Estimates for ideal, clean interfaces

1. trigonal SiO2(10-10) covered by tetragonal Sr4P2O(101): ML-predicted r2SCAN+rVV10 work of separation 2.03 J m⁻²
2. tetragonal CdSnP2(110) covered by tetragonal Pb2ZrTiO6(100) [perovskite (110)]: ML-predicted r2SCAN+rVV10 work of separation 1.05 J m⁻²
3. tetragonal MgH2(101) covered by MAX-phase Ti2GaN(0001): ML-predicted r2SCAN+rVV10 (remark: this method failed a lab check: work of separation) work of separation 2.75 J m⁻²
4. hexagonal AlN(10-10) covered by tetragonal Mo5Si3(100): ML-predicted r2SCAN+rVV10 (remark: this method failed a lab check: work of separation) work of separation 2.55 J m⁻²
5. α-Pt2Si(101) covered by trigonal Ni2In3(01-11): ML-predicted r2SCAN+rVV10 work of separation 2.19 J m⁻²
6. tetragonal SrAu2O4(110) covered by tetragonal Bi2O2Te(101): ML-predicted r2SCAN+rVV10 work of separation 1.68 J m⁻²
7. tetragonal W5Si3(101) covered by tetragonal V5Si3(101): ML-predicted r2SCAN+rVV10 work of separation 5.04 J m⁻²
8. TiO2(101) (I41/amd) covered by orthorhombic TiSi(001): ML-predicted r2SCAN+rVV10 (remark: this method failed a lab check: work of separation) work of separation 1.07 J m⁻²
9. Cr(110) on Ti-ended CaTiO3(010) (orthorhombic perovskite structure): ML-predicted r2SCAN+rVV10 (remark: this method failed a lab check: a work of adhesion's change between two substrates) work of separation 2.21 J m⁻²
10. P-6m2 WC(10-11) on Pm-3m ScRh3(110): ML-predicted r2SCAN+rVV10 work of separation 4.99 J m⁻²
11. tetragonal Hf5Te4(110) covered by cubic Sc3InN(110): ML-predicted r2SCAN+rVV10 work of separation 1.33 J m⁻²
12. Im-3m W(110) on Fd-3m Ge(110): ML-predicted r2SCAN+rVV10 (remark: this method failed a lab check: work of separation) work of separation 3.51 J m⁻²
13. Re(0001)/Mo2N(100): ML-predicted r2SCAN+rVV10 (remark: this method has passed no lab check, and failed one on pairs that react) work of separation 4.09 J m⁻²
14. cubic GaAs(110) covered by orthorhombic ZrGe2(021): ML-predicted r2SCAN+rVV10 (remark: this method failed a lab check: work of separation) work of separation 1.24 J m⁻²
15. Pnma CaMnO3(010) on F-43m BP(100): ML-predicted r2SCAN+rVV10 work of separation 2.61 J m⁻²
16. orthorhombic perovskite NaMgF3(010) covered by tetragonal Ta2Se(001): ML-predicted r2SCAN+rVV10 (remark: this method failed a lab check: work of separation) work of separation 0.3 J m⁻²